crystal & functional & remark & work of separation (WoS) [J m-2] \\
\hline
NiAl(110) in contact with Y$_2$Si$_2$O$_7$(111) & ML-r²SCAN+rVV10 & this method failed a lab check & 0.91 \\